ML-r²SCAN+U gives a neutral O vacancy in DyLa7W2Te2O24 (P1) (O-rich) an energy of formation of 2.07 eV.